Estimates, from a fitted model

For each compound: ML-estimated melting point [kelvins]; ML-estimated volume per atom [Å³]
Co5Ge (cobalt germanide) = 1416, 11.47
K2Mo = 668, 46.9
C19H15NO6Se4 = 516, 11.73
Co2S3F18 = 366, 13.74
RbBiCl4 (rubidium bismuth chloride) = 677, 30.7
ClPbI3 = 492, 39.8
Cr2ZrO8 (chromium zirconium oxide) = 1190, 14.56
BaHgPbF8 (barium mercury lead fluoride) = 812, 15.08